Estimated by a model fitted to DFT

| crystal | method | remark | result |
|---|---|---|---|
| Pm-3m YZn(110) on Pmmn Ag3Sn(100) | surrogate r²SCAN+rVV10 | - | interface separation energy 2.12 J/m^2 |
| rhombohedral Ti5Al2C3 (0001) on trigonal HfSe2 (0001) | surrogate r²SCAN+rVV10 | this method failed a lab check: work of separation | interface separation energy 2 J/m^2 |
| hexagonal LaZn5 (11-21) on B2 YAg (110) | surrogate r²SCAN+rVV10 | - | interface separation energy 2.28 J/m^2 |
| tetragonal NbAs (001) on cubic Nb3Sn (110) | surrogate r²SCAN+rVV10 | - | interface separation energy 4.72 J/m^2 |
| C2/m Pt3Si(10-1) on Fm-3m PrH2(110) | surrogate r²SCAN+rVV10 | - | interface separation energy 2.61 J/m^2 |
| P63/mmc Lu(10-11) on P63/mmc Nb2GaC(10-10) | surrogate r²SCAN+rVV10 | - | interface separation energy 2.74 J/m^2 |
| hexagonal Cr2AlC (0001) on cubic K2Pt (111) | surrogate r²SCAN+rVV10 | this method failed a lab check: work of separation | interface separation energy 0.82 J/m^2 |
| tetragonal CuAu (110) on cubic FeNi3 (111) | surrogate r²SCAN+rVV10 | - | interface separation energy 3.52 J/m^2 |
| trigonal SiO2 (10-10) on trigonal GaPO4 (0001) | surrogate r²SCAN+rVV10 | - | interface separation energy 2.38 J/m^2 |
| orthorhombic FeB (001) on tetragonal Mo3B2 (100) | surrogate r²SCAN+rVV10 | - | interface separation energy 3.78 J/m^2 |
| I4/mmm Y2BiO2(001) on R-3m NaInS2(10-14) | surrogate r²SCAN+rVV10 | this method failed a lab check: work of separation | interface separation energy 1.93 J/m^2 |
| fcc Al (111) on rhombohedral Al2O3 (11-23) | surrogate r²SCAN+rVV10 | this method failed a lab check: work of separation | interface separation energy 1.47 J/m^2 |
| hexagonal Tc (10-10) on orthorhombic W2C (010) | surrogate r²SCAN+rVV10 | - | interface separation energy 5.45 J/m^2 |
| I4/mcm Mo5Si3(110) on Pn-3m Ag2O(100) | surrogate r²SCAN+rVV10 | this method failed a lab check: work of separation | interface separation energy 3.96 J/m^2 |
| cubic CoSi2 (110) on rhombohedral CuRhO2 (10-14) | surrogate r²SCAN+rVV10 | this method failed a lab check: work of separation | interface separation energy 3.19 J/m^2 |
| Au (001) on a Ti-terminated Ti5Si3 (10−11) (Mn5Si3 structure) substrate | surrogate r²SCAN+rVV10 | this method has passed no lab check, and failed one on pairs that react | work of interfacial separation per unit area 3.66 J/m^2 |